crystal & symmetry & system & functional & result \\
\hline
CaNiAl4As2 & R-3m & - & ML-r2SCAN meta-GGA & Re(ε) at 633 nm 13 \\
BaCrO4 (barium chromate) & No. 14 & neutral vacant Ba site (VBa), barium chemical potential at its upper limit & ML-r2SCAN meta-GGA & Δμ_tot 0.1 Bohr magnetons \\
C14H22Cu3O16Se2 & No. 2 & - & ML-r2SCAN+rVV10 & d ln M/d ln V 0.0 \\
AgAlGeTe4 & No. 82 & - & ML-r2SCAN and r2SCAN+rVV10 & electronic polarisability 39 Å³ per formula unit \\
HfAg2Si2 & No. 139 & - & ML-r2SCAN meta-GGA & Fermi-level DOS including spin-orbit effects 0.27 per eV per atom \\
Li3AlCoSnSe6 & No. 149 & - & ML-r2SCAN meta-GGA & elastic constant C11 79 GPa \\
MgSc2Ti & No. 19 & - & ML-r2SCAN meta-GGA & volume 23 Å³/atom \\
CsZnF3 (cesium zinc trifluoride) & No. 194 & calculated at 300 K & ML-r2SCAN meta-GGA & heat-capacity-weighted phonon–phonon linewidth in per cent of frequency 4.8 \\
monoclinic Ta2Se3 (10-1)/Heusler Co2MnSn (110) & - & - & ML-r2SCAN+rVV10 & contact potential difference Φ(film) − Φ(substrate) -0.1 eV \\
Cr3ZrF7 & No. 1 & - & ML-r2SCAN+rVV10 and r2SCAN & averaged LO-phonon energy E_LO 47 meV \\
Ti5Si3C & P63/mcm & - & ML-r2SCAN meta-GGA & ρ 4.5 g/cm³ \\
HgIn4Br2Cl2 & No. 12 & - & ML-r2SCAN+rVV10 & volume 30 Å³/atom \\